Estimated by a model fitted to DFT

Calculations on the Si–Li complex (Si(N)–Li(i)) in boron nitride (space group F-43m, #216) with surrogate HSE06 yield a pairing energy (Fermi level at the conduction band minimum, > 0 is attractive) of 1.11 eV.

Calculations on Be on Ga's site next to Y on Ga's site in wurtzite GaN (space group P63mc) with ML-predicted HSE06 yield a pairing energy (Fermi level at the valence band maximum, > 0 is attractive) of 0.36 eV.

Calculations on the Ti–Hf complex (Ti(Hf)–Hf(i)) in polar orthorhombic hafnium oxide (space group Pca21, #29) with ML-predicted HSE06 yield a pairing energy ((Ti(Hf)–Hf(i))^{0} from Ti(Hf)^{-1} + Hf(i)^{+1}, > 0 is attractive) of 1.45 eV.

With ML-predicted HSE06, we obtain for the Ge–H complex (Ge(Hf)–H(i)) in HZO (space group Pc, #7) (alloy in an ordered configuration) a pairing energy (neutral defects, > 0 is attractive) of 1.33 eV.